Machine-learning estimates, not calculations

surrogate HSE gives a vacancy–Mn defect pair (Va_{O}–Mn_{i}) in polar orthorhombic HfO2 (Pca2_1) an Eb (isolated defects minus complex) for Va_{O}^-2 + Mn_{i}^-3 ⇌ (Va_{O}-Mn_{i})^-5 of 0.71 eV.